Estimated by a model fitted to DFT

Task: estimate the ML-r2SCAN+rVV10 result for P63/mcm Hf5Ge3(0001) on a P4/mmm MnPd(110) substrate.
Answer: ideal work of separation (W_sep) 3.36 J/m²

Task: estimate the ML-r2SCAN+rVV10 result for Pm-3m CoAl(100) on P-3m1 Mg3Nb6O11(0001) (remark: this method failed a lab check: work of separation).
Answer: ideal work of separation (W_sep) 1.73 J/m²

Task: estimate the ML-r2SCAN+rVV10 result for P4/mbm Mo3B2(110) on P-3m1 TiSe2(0001).
Answer: ideal work of separation (W_sep) 2.36 J/m²

Q: What does ML-r2SCAN+rVV10 give for P21/m MoTe2(001) on a Fm-3m ScN(100) substrate (remark: this method failed a lab check: work of separation)?
A: The ideal work of separation (W_sep) is 0.68 J/m².

Task: estimate the ML-r2SCAN+rVV10 result for P6/mmm VB2(10-12) on Pm-3m SrMg(110).
Answer: ideal work of separation (W_sep) 2.22 J/m²

Task: estimate the ML-r2SCAN+rVV10 result for P63/mmc Os(10-11) on Pm-3m TiRe(100).
Answer: ideal work of separation (W_sep) 6.16 J/m²

Task: estimate the ML-r2SCAN+rVV10 result for Fm-3m SrO(100) on I4/mmm K2MgH4(001).
Answer: ideal work of separation (W_sep) 0.27 J/m²

Q: What does ML-r2SCAN+rVV10 give for Cr(110) on HfSi2(111) (C49 structure) (remark: this method has passed no lab check, and failed one on pairs that react)?
A: The separation work is 4.2 J/m².

Q: What does ML-r2SCAN+rVV10 give for I41md TaAs(001) on a P-3m1 Co2AlSi2(0001) substrate?
A: The ideal work of separation (W_sep) is 4.75 J/m².

Q: What does ML-r2SCAN+rVV10 give for Pm-3m CoAl(111) on a P4/mmm CuAu(110) substrate?
A: The ideal work of separation (W_sep) is 3.35 J/m².

Q: What does ML-r2SCAN+rVV10 give for Cmcm V2B3(111) on a Fm-3m InTe(111) substrate?
A: The ideal work of separation (W_sep) is 1.56 J/m².

Task: estimate the ML-r2SCAN+rVV10 result for P6222 NbSi2(10-11) on a P41212 TeO2(100) substrate (remark: this method failed a lab check: work of separation).
Answer: ideal work of separation (W_sep) 2.05 J/m²

Task: estimate the ML-r2SCAN+rVV10 result for P63mc AlN(10-10) on a R3m Ga3PO7(11-20) substrate.
Answer: ideal work of separation (W_sep) 2.87 J/m²

Q: What does ML-r2SCAN+rVV10 give for a Zr(0001)/LaPO4(001) (monazite structure) stack (remark: this method failed a lab check: a work of adhesion's change between two substrates)?
A: The separation work is 1.5 J/m².

Task: estimate the ML-r2SCAN+rVV10 result for Fd-3m Ti2C(100) on a Pnma PdGe(101) substrate.
Answer: ideal work of separation (W_sep) 2.67 J/m²

Task: estimate the ML-r2SCAN+rVV10 result for P-3m1 CaMg2N2(10-11) on C2/m MgMoO4(110).
Answer: ideal work of separation (W_sep) 0.94 J/m²

Task: estimate the ML-r2SCAN+rVV10 result for P63/mmc Er(10-10) on a P63/mmc VP(10-10) substrate.
Answer: ideal work of separation (W_sep) 3.34 J/m²

Task: estimate the ML-r2SCAN+rVV10 result for P4/mmm TiAl(101) on a P4/mmm Sr2Nb5O9(001) substrate.
Answer: ideal work of separation (W_sep) 1.84 J/m²

Task: estimate the ML-r2SCAN+rVV10 result for P63/mmc Hf(10-11) on P63/mmc Ti(0001).
Answer: ideal work of separation (W_sep) 3.9 J/m²

Task: estimate the ML-r2SCAN+rVV10 result for Pm-3m ThTe(100) on a Fm-3m PbS(100) substrate (remark: this method failed a lab check: work of separation).
Answer: ideal work of separation (W_sep) 2.84 J/m²

Task: estimate the ML-r2SCAN+rVV10 result for P-3m1 La2O2S(0001) on a P-3m1 TiS2(0001) substrate.
Answer: ideal work of separation (W_sep) 0.44 J/m²

Q: What does ML-r2SCAN+rVV10 give for P-3m1 Ti2O(0001) on an I-42m Cu2HgSiTe4(001) substrate (remark: this method failed a lab check: work of separation)?
A: The ideal work of separation (W_sep) is 2.65 J/m².

Q: What does ML-r2SCAN+rVV10 give for P42/mnm TaO2(110) on a Pnnm Ti2Se(100) substrate?
A: The ideal work of separation (W_sep) is 1.91 J/m².

Q: What does ML-r2SCAN+rVV10 give for Fm-3m PtIn2(111) on a P-421c Pd4Se(001) substrate?
A: The ideal work of separation (W_sep) is 3.07 J/m².

Task: estimate the ML-r2SCAN+rVV10 result for P-6m2 ZrTe(10-11) on a P42/mnm RuO2(100) substrate.
Answer: ideal work of separation (W_sep) 4.68 J/m²

Q: What does ML-r2SCAN+rVV10 give for Cmc21 Si2N2O(110) on a Pnma SnSe(100) substrate?
A: The ideal work of separation (W_sep) is 1.06 J/m².

Task: estimate the ML-r2SCAN+rVV10 result for Pm-3m RuAl(110) on a Fm-3m Al(111) substrate.
Answer: ideal work of separation (W_sep) 4.33 J/m²

Q: What does ML-r2SCAN+rVV10 give for P63mc AlN(10-10) on I4/mmm SrO2(001)?
A: The ideal work of separation (W_sep) is 1.36 J/m².

Q: What does ML-r2SCAN+rVV10 give for P42/mnm GeO2(100) on an I-42m Cu2CdSiTe4(001) substrate?
A: The ideal work of separation (W_sep) is 0.38 J/m².

Q: What does ML-r2SCAN+rVV10 give for Fm-3m HfN(100) on I-4 BAsO4(100) (remark: this method failed a lab check: work of separation)?
A: The ideal work of separation (W_sep) is 2.33 J/m².

Q: What does ML-r2SCAN+rVV10 give for P-43m Cu3TaSe4(100) on a Fd-3m MgIn2S4(100) substrate?
A: The ideal work of separation (W_sep) is 0.49 J/m².

Q: What does ML-r2SCAN+rVV10 give for F-43m ZnTe(110) on a P-4m2 AlInAs2(112) [zincblende (110)] substrate?
A: The ideal work of separation (W_sep) is 1.24 J/m².